ML estimates for real and hypothetical materials

We ran ML-r2SCAN meta-GGA on trigonal Ti₃O (P3̄1c) and found that its average linear thermal expansion coefficient at room temperature is 7.4 ppm/°C.
When BaTi4O9 (P321) is calculated with ML-r2SCAN meta-GGA, the average linear thermal expansion coefficient at room temperature is 7.8 ppm/°C.
We ran ML-r²SCAN, quasi-harmonic to first order on cubic Y₄Pt₃ (I4̄3d) and found that its direction-averaged linear expansion coefficient αL(300 K) computed with the r2SCAN functional is 12.0 ppm/°C.
When monoclinic CoSbO₄ (C2/m) is calculated with ML-r²SCAN+U, the average linear thermal expansion coefficient at room temperature is 5.4 ppm/°C.